ML-r2SCAN predicts that orthorhombic TiPtAl [No. 62] has a density of 9.5 g/cm³.
ML-r2SCAN predicts that orthorhombic Sr2Pd3 [No. 71] has a Young's modulus of 66 GPa.